HgCdS2 in Pna21, In on Cd's site
functional: ML-HSE06 hybrid DFT
remark: further charges may be stable
(+/0) level relative to the valence band maximum: 1.32 eV

ScF3 (scandium fluoride) in Pnma, O substitutional on F (OF)
functional: ML-DD-RSH-CAM
remark: further charges may be stable
(+/0) level relative to the valence band maximum: 4.47 eV